crystal  theory  GB segregation free energy [eV]
B-doped Mo at 750 K  ML-r2SCAN  -2.9